Estimated by a model fitted to DFT

m-HfO2, yttrium–lithium complex (Y_Hf–Li_Hf) / ML-HSE (remark: shallow levels aren't counted) / transition level ε(-1/-2) measured from the VBM 1.4 eV